A fitted model's guesses for real and hypothetical materials (not first-principles results).

ML-r2SCAN+rVV10 gives melt-quenched amorphous W–Ga–Hf–O–N (17.6 at.% W, 9.3 at.% Ga, 7.6 at.% Hf, 32.8 at.% O and 32.8 at.% N) (remark: a learned potential made the glass) a Young's modulus of 115 GPa.

ML-r2SCAN+rVV10 gives C12H11PbO2S2 in P-1, triclinic an effective mass of electrons of 2.8 mₑ.

ML-r2SCAN+U gives MoGaCr2NaO6 in P-3m1, trigonal (remark: without LO-TO splitting) a highest-frequency Γ mode without LO–TO splitting of 681 cm^-1.

ML-r2SCAN+rVV10 gives a HgIn(11-20)/tetragonal BaTiO3(100) junction, coincidence cell 2 (remark: this method failed a lab check) a work per unit area to separate the interface into two free surfaces of 0.77 J m-2.

ML-r2SCAN+U predicts that the (1 1 1) facet of Fe4TlLiO8 in F-43m, cubic (from the bulk band edges) has an ionization potential of 5.43 eV.

ML-r2SCAN meta-GGA predicts that InSbO2Se in Cmcm has a bulk modulus of 76 GPa.

ML-r2SCAN+rVV10 predicts that amorphous Al87Sc13 oxynitride with 18% N (remark: a learned potential made the glass) has a formation energy of -2.92 eV/atom.

ML-HSE06 hybrid DFT predicts that the (0 0 1) facet of tin(II) iodide in C2/m, monoclinic (from the bulk band edges) has an ionization potential of 5.81 eV.

ML-r2SCAN+rVV10 with HSE06 band edges gives R-3c Ti2O3(0001) on I4/mcm Ba3SiO5(001) (remark: this method failed a lab check) an electron barrier height of 2.25 eV.

ML-HSE06 + spin-orbit coupling predicts that the GaSb/In0.0625Al0.875Ga0.0625As heterojunction on GaAs(001) (remark: this method failed a lab check) has a valence band discontinuity ΔEv (positive if higher in GaSb) of 1.63 eV.

ML-HSE06 hybrid DFT gives AlGeSe3 in P-31m, trigonal a predicted bandgap of 2.17 eV.

ML-HSE06 + spin-orbit coupling predicts that the AlAsSb (Sb content 56.25%)/InAsP (P content 43.75%) heterojunction on In0.6875Ga0.3125As(001) (remark: this method failed a lab check) has a valence band discontinuity ΔEv (positive if higher in AlAs0.4375Sb0.5625) of 0.14 eV.